ML-r2SCAN+rVV10 with HSE06 band edges predicts that a vacancy on the arsenic sublattice (V_As) in orthorhombic Al₂In₄Te₃As₆Se₉ (space group Pbcn) (remark: further charges may be stable) has a trap level E_t − E_v (-/0) of 0.5 eV.